These calculated values have been blurred a little, so none is exact

We ran approximate HSE on B on C's site next to B on C's site in 4H-SiC (P63mc) (remark: B_C–B_C(+4) may not be converged; at or just beyond a band edge in HSE06) and found that its transition level above valence band (+4/+1) is -0.08 eV. We ran approximate HSE on a defect pair of an O-site vacancy and a substitutional N impurity at the O site (VO–NO) in ferroelectric orthorhombic hafnium oxide (remark: N_O–v_O(+5) may not be converged; a level of N_O–v_O may be missing) and found that its transition level above valence band (+5/+3) is 0.8 eV. When a defect pair of a substitutional Y impurity at the Zr site and a substitutional Ca impurity at the Zr site (YZr–CaZr) in monoclinic zirconia is calculated with approximate HSE (remark: the host may rearrange around Ca_Zr–Y_Zr(-1)), the transition level above valence band (-1/-3) is 1.73 eV. When a defect pair of a substitutional Hf impurity at the Al site and a substitutional Be impurity at the Al site (HfAl–BeAl) in wurtzite aluminum nitride (P63mc) is calculated with approximate HSE (remark: at or just beyond a band edge in HSE06), the transition level above valence band (-1/-2) is 5.98 eV. We ran approximate HSE on a defect pair of H in an interstitial position and a substitutional In impurity at the Ga site (H_i–In_Ga) in beta-gallium oxide (remark: at or just beyond a band edge in HSE06) and found that its transition level above valence band (+1/-1) is 4.48 eV. We ran approximate HSE on a defect pair of a substitutional B impurity at the Si site and a substitutional Al impurity at the Si site (BSi–AlSi) in hafnium silicate (HfSiO4) (I41/amd) (remark: the host may rearrange around Al_Si–B_Si(+1); Al_Si–B_Si can rearrange into a lower defect) and found that its transition level above valence band (+1/0) is 0.15 eV. When a defect pair of H in an interstitial position and a Zr-site vacancy (H_i–V_Zr) in HZO (HfZrO4) (Pc) (alloy with ordered site occupancy) is calculated with approximate HSE, the transition level above valence band (-1/-3) is 1.95 eV.